# Neural-network predictions (not first-principles results)

- amorphous Si0.61Al0.15Zr0.13B0.11O0.88N0.66: ML-r2SCAN with HSE06's shift (remark: a learned potential made the glass; this method failed a lab check) predicted optical band gap (Tauc) 3.93 eV
- hexagonal Sc2O2S(0001)/trigonal SiO2(01-11) stack: ML-r2SCAN+rVV10 with HSE06 band edges VBM of Sc2O2S relative to SiO2 2.41 eV